Machine-learning estimates, not calculations

Formula & Symmetry & Case & Functional & Result \\
\hline
monoclinic HfO2 & - & Ba on Hf's site next to interstitial Ni & ML-HSE06 & binding energy evaluated at the conduction band's bottom 0 eV \\
cubic Sc2O3 & Ia-3 & Mg_Sc substitution paired with an O vacancy & estimated HSE06 & binding energy of the complex formed via Mg_Sc(-1) + v_O(0) → Mg_Sc–v_O(-1) 0.01 eV \\
rhombohedral LaAlO3 & - & Br on O's site next to In on La's site & surrogate HSE06 & energy lowering upon pairing, Br_O(+3) + In_La(0) → Br_O–In_La(+3) 0.65 eV \\
bixbyite In2O3 & - & substitutional I on the O site next to the O vacancy & ML-predicted HSE06 & association energy for I_O(+1) + v_O(+2) → I_O–v_O(+3) -0.04 eV \\
wurtzite GaN & - & Ge substituting for Ga paired with a Ga_i interstitial & ML-estimated HSE06 & binding energy (positive if they attract) (Ge_Ga(+1) + Ga_i(+1) + 2 e⁻ → Ge_Ga–Ga_i(0)) 0.37 eV \\
wurtzite AlN & - & K on the Al sublattice in the first coordination shell of Hf occupying one Al site & ML-estimated HSE06 & binding energy (positive if they attract) (Fermi level at mid-gap) 1.17 eV \\
rutile TiO2 & - & boron substituting for titanium next to tin in place of one titanium atom & estimated HSE06 & binding energy of the complex formed via B_Ti(-1) + Sn_Ti(0) → B_Ti–Sn_Ti(-1) 0.06 eV \\
α-Al2O3 & - & Zr-on-Al substitution directly beside the Re_Al substitutional defect & surrogate HSE06 & binding energy for Re_Al(0) + Zr_Al(0) → Re_Al–Zr_Al(0) 1.26 eV \\
monoclinic ZrO2 & P21/c & nitrogen replacing an oxygen atom beside silver at a zirconium site & ML-HSE06 & binding energy for Ag_Zr(-1) + N_O(+3) → Ag_Zr–N_O(+2) 3.44 eV \\
zinc-blende GaP & - & extra Cu atom between lattice sites immediately neighbouring one Re atom in place of a host Ga atom & ML-estimated HSE06 & equilibrium binding energy at the valence band's top -0.45 eV \\
zinc-blende GaAs & - & F_As-Sb_Ga pair & ML-predicted HSE06 & binding energy (attraction positive) for F_As(-2) + Sb_Ga(+2) → F_As–Sb_Ga(0) 2.32 eV \\
Hf0.5Zr0.5O2 in hafnia's polar orthorhombic form, with Hf and Zr in alternate (001) planes & - & nearest-neighbor pair of a K_i interstitial and P on the Hf site & ML-HSE06 & stabilization energy of the pair in P_Hf(-3) + K_i(+1) → P_Hf–K_i(-2) 1.43 eV \\
beta-Ga2O3 & C2/m & Mo on Ga's site next to interstitial Ni & ML-HSE06 & reaction energy gain for Mo_Ga(+1) + Ni_i(+2) → Mo_Ga–Ni_i(+3) -0.8 eV \\
zinc-blende SiC & - & As in place of one C atom paired with Cd replacing a C atom & ML-predicted HSE06 & binding energy of the complex formed via As_C(+1) + Cd_C(-2) → As_C–Cd_C(-1) 0.59 eV \\
InGaZnO4 & P2/m & Be on the Zn sublattice adjacent to Nb occupying one Ga site, an ordered alloy & estimated HSE06 & energy gain upon Be_Zn(0) + Nb_Ga(+2) → Be_Zn–Nb_Ga(+2) 0.2 eV \\
zircon, ZrSiO4 & - & Be on Si's site next to Te on O's site & surrogate HSE06 & pair binding energy at total charge 0 3.54 eV \\
beta-Si3N4 & - & Hf_Si-Sb_Si complex & ML-HSE06 & association energy for Hf_Si(-1) + Sb_Si(-1) → Hf_Si–Sb_Si(-2) 0.29 eV \\
wurtzite BeO & - & nearest-neighbor pair of substitutional Zn on the Be sublattice and Mg in place of one Be atom & estimated HSE06 & binding energy of the -2 complex 0.57 eV \\
alpha-quartz SiO2 & P3221 & N in place of one O atom paired with Te at an O site & estimated HSE06 & binding energy evaluated at the valence band's top 1.41 eV \\
zinc-blende ZnS & - & Li substituting for Zn next to W in place of one Zn atom & ML-HSE06 & pair binding energy at total charge +1 0.87 eV \\
2H-WSe2 & P63/mmc & Hf_W substitutional defect and one F atom in place of a host Se atom side by side & surrogate HSE06 & binding energy of the pair in charge state 0 1.43 eV \\
rock-salt MgO & - & extra Cu atom between lattice sites and a single Zr atom replacing Mg side by side & surrogate HSE06 & pair binding energy at total charge +2 -0.09 eV \\
bulk hexagonal BN & - & single B atom replacing N with a single Ca atom replacing B as its nearest neighbour & ML-HSE06 & binding energy associated with B_N(+1) + Ca_B(+1) + h⁺ → B_N–Ca_B(+3) 4.32 eV \\
hexagonal La2O3 & - & C substituting for O with one Se atom in place of a host O atom as its nearest neighbour & ML-HSE06 & binding energy of the neutral pair 1.23 eV \\
silicon & - & Cu interstitial and Se occupying one Si site side by side & ML-HSE06 & neutral-state association energy 0.78 eV \\
zinc-blende SiGe & - & single C atom replacing Si adjacent to Bi at a site normally held by Ge, an ordered alloy & ML-estimated HSE06 & fixed-charge binding energy (q = +1) 0.18 eV \\
diamond & - & substitutional N on the C site in the first coordination shell of the Au_C substitutional defect & ML-predicted HSE06 & binding energy (attraction positive) for Au_C(-1) + N_C(+1) → Au_C–N_C(0) 3.79 eV \\
tetragonal GeO2 & - & complex of beryllium in place of one germanium atom and a Cd_Ge substitution & ML-HSE06 & binding energy of the neutral pair 1.38 eV \\
rutile SnO2 & - & 1NN complex of Ca substituting for Sn with a single Cr interstitial & surrogate HSE06 & binding energy evaluated at the conduction band's bottom 1.82 eV \\
bulk 2H-MoS2 & - & substitutional Hf on the Mo site and one Mo atom in an interstitial position side by side & surrogate HSE06 & binding energy of the neutral pair 3.52 eV \\
tetragonal SnO & - & Cl_O-Fe_i complex & ML-HSE06 & defect-pair binding energy for Cl_O(+1) + Fe_i(0) → Cl_O–Fe_i(+1) 0.03 eV \\